- SiS2 [No. 14], Al on the Si site: ML-r2SCAN with HSE06 band edges (remark: further charges may be stable) (0/−) thermodynamic transition level above the valence band edge 1.08 eV
- hexagonal BeO (10-10) with a tetragonal Fe2B (211) overlayer: ML-r2SCAN+rVV10 with HSE06 band edges (remark: this method failed a lab check) barrier height Φ_Bn 5.10 eV
- MgYSi4 [I-4m2]: ML-r2SCAN meta-GGA elastic shear modulus 36.2 GPa
- Si0.83La0.17OxNy glass (N/(N+O) = 0.12): ML-r2SCAN meta-GGA (remark: a learned potential made the glass) predicted electronic gap counting tail states 3.72 eV
- (0001) Be2CaP2 surface [No. 164]: an ML model of the study of adsorption in HSE06 (starting from r2SCAN's structures) HSE06 adsorption energy of H 1.01 eV
- CaGa2S4 [R-3m], (10-14) surface, from the bulk band edges: ML-r2SCAN+rVV10 ionisation energy 5.51 eV
- amorphous Sm2Mg2O5/GaN insulator-semiconductor interface: ML-r2SCAN with hybrid band edges (remark: a learned potential made the glass; this method failed a lab check; 4f levels left out) electron injection barrier 1.16 eV
- V2Ba2O7 [No. 2], Ti on the vanadium site: an ML model of the study of a defect (r2SCAN, against HSE06's band edges, with one trapped carrier's self-interaction removed) (remark: further charges may be stable) E_f(defect) at E_F = (E_V + E_C)/2 for the most favorable chemical potentials 1.15 eV
- Ga6Zn5Al4O20 [No. 8]: ML-r2SCAN+U effective hole mass 3.9 m0
- MgxZn1−xO (x = 0.125)/InxGa1−xN (x = 0.0625) heterojunction grown on AlN(0001): ML-HSE06 + SOC (remark: this method failed a lab check) VBO (Mg0.125Zn0.875O relative to In0.0625Ga0.9375N) -0.10 eV
- Ca2In/InGaAs2 (001) Schottky contact: ML-r2SCAN with HSE06 band edges (remark: this method failed a lab check) barrier height Φ_Bn -0.43 eV
- (0001) Bi2Mg2Sr surface [No. 164]: ML-RPBE RPBE adsorption energy of H 1.04 eV
- (0001) Zn3Pt2 surface [No. 164]: ML-BEEF-vdW, on RPBE's structures H adsorption energy (BEEF-vdW) -0.12 eV
- Ta2Ca4O9 [No. 14], N on the O site: ML-r2SCAN with HSE06 band edges (remark: further charges may be stable) (+/0) thermodynamic transition level above the valence band edge 2.05 eV
- Hf0.49Si0.27Al0.24O1.88 glass: ML-r2SCAN+rVV10 (remark: a learned potential made the glass) mass density (ρ) 6.15 g cm⁻³
- TaGaSr2N4 [No. 36]: ML-r2SCAN meta-GGA elastic shear modulus 41.4 GPa
- Ge/Si0.71875Ge0.21875Sn0.0625 heterojunction grown on InP(001): ML-HSE06 + SOC (remark: this method failed a lab check) CBO (Si0.71875Ge0.21875Sn0.0625 relative to Ge) -0.19 eV
- Ca2La2MnV2CrO12 [C2/m]: ML-r2SCAN+rVV10 elastic shear modulus 95 GPa
- Sr3Ta5O15 [Ama2]: ML-r2SCAN meta-GGA elastic shear modulus 86 GPa
- Co2NiO4 [No. 62], N on the O site: ML-r2SCAN with HSE06 band edges (remark: further charges may be stable) (0/−) thermodynamic transition level above the valence band edge 1.60 eV
- Pd2SbO6 [P42/mnm]: ML-r2SCAN meta-GGA B_0 211 GPa
- hexagonal AlN (10-10) with a D03 Fe3Si (100) overlayer: ML-r2SCAN+rVV10 with HSE06 band edges (remark: this method failed a lab check) barrier height Φ_Bn 2.80 eV
- amorphous Fe56Co17Ti16W11: ML-r2SCAN meta-GGA (remark: a learned potential made the glass; the modulus is about 15% above a fully relaxed glass's) Young modulus 145 GPa
- Fe3Si/SiGe (110) Schottky contact: ML-r2SCAN meta-GGA interfacial energy per unit area (γ_int) 2.13 J/m2